Surrogate-model predictions (not first-principles results):

Calculations on Mn3Mo on top of a-ZrO2 with ML-DFT (r2SCAN) (remark: a learned potential made the glass) yield a work of separation W_sep without relaxation of 2.94 J m⁻².
Calculations on a native F interstitial in radium calcium fluoride RaCaF4 (space group Cmc21, orthorhombic) with ML-r2SCAN with HSE06 band edges (remark: further charges may be stable) yield a (0/-) defect level above the top of the valence band of 2.07 eV.
Calculations on Y3RuCu2 intermetallic (space group P4/mmm, tetragonal) with ML-DFT (r2SCAN) yield a Drude plasma energy ħΩ_p of 4.65 eV.
Calculations on SnGeSb4Se4S4 (space group Pm, monoclinic) with ML-DFT (r2SCAN) yield a κL (avg., isotopically pure, 300 K, r2SCAN-BTE) of 1.07 W/(m·K).